Neural-network predictions for possibly hypothetical materials.

Q: What does ML-r²SCAN+rVV10 with HSE06 band edges give for the AuIn2(111)–ZrNCl monolayer interface (remark: this method failed a lab check)?
A: The n-type SBH is 0.16 eV.

Task: estimate the ML-r²SCAN+rVV10 with HSE06 band edges result for the Nb2CS2–PtSe2 monolayer interface (remark: this method failed a lab check).
Answer: n-type SBH 1.39 eV

Task: estimate the ML-r²SCAN+rVV10 with HSE06 band edges result for the Pb(100)–BiOCl monolayer interface (remark: this method failed a lab check).
Answer: n-type SBH -0.30 eV

Task: estimate the ML-r²SCAN+rVV10 with HSE06 band edges result for the Ga(010)–phosphorene monolayer interface (remark: this method failed a lab check).
Answer: n-type SBH 0.56 eV

Q: What does ML-r²SCAN+rVV10 with HSE06 band edges give for monolayer MoS2 on Sb(0001) (remark: this method failed a lab check)?
A: The n-type SBH is 0.21 eV.

Task: estimate the ML-r²SCAN+rVV10 with HSE06 band edges result for the Tl(10-10)–ZrSe2 monolayer interface (remark: this method failed a lab check).
Answer: n-type SBH 0.21 eV

Task: estimate the ML-r²SCAN+rVV10 with HSE06 band edges result for the Ir(100)–ZrS2 monolayer interface (remark: this method failed a lab check).
Answer: n-type SBH 0.75 eV

Task: estimate the ML-r²SCAN+rVV10 with HSE06 band edges result for monolayer InSe on AuIn2(111) (remark: this method failed a lab check).
Answer: n-type SBH 0.20 eV

Q: What does ML-r²SCAN+rVV10 with HSE06 band edges give for the Pd(110)–BiOBr monolayer interface (remark: this method failed a lab check)?
A: The n-type SBH is -0.22 eV.

Task: estimate the ML-r²SCAN+rVV10 with HSE06 band edges result for the TiSe2–SnO monolayer interface (remark: this method failed a lab check).
Answer: n-type SBH 3.02 eV

Task: estimate the ML-r²SCAN+rVV10 with HSE06 band edges result for the Ag(100)–α-In2Se3 monolayer (octahedral In down) interface (remark: this method failed a lab check).
Answer: n-type SBH -0.55 eV

Q: What does ML-r²SCAN+rVV10 with HSE06 band edges give for monolayer SnSe2 on Fe(100) (remark: this method failed a lab check)?
A: The n-type SBH is 0.29 eV.

Task: estimate the ML-r²SCAN+rVV10 with HSE06 band edges result for monolayer α-In2Se3 (octahedral In down) on Ir(100) (remark: this method failed a lab check).
Answer: n-type SBH 0.00 eV

Task: estimate the ML-r²SCAN+rVV10 with HSE06 band edges result for monolayer GaTe on 1T-TaSe2 (remark: this method failed a lab check).
Answer: n-type SBH 1.27 eV

Task: estimate the ML-r²SCAN+rVV10 with HSE06 band edges result for the As(01-12)–WSi2N4 monolayer interface (remark: this method failed a lab check).
Answer: n-type SBH 1.42 eV

Q: What does ML-r²SCAN+rVV10 with HSE06 band edges give for the Ga(010)–WSe2 monolayer interface (remark: this method failed a lab check)?
A: The n-type SBH is 0.83 eV.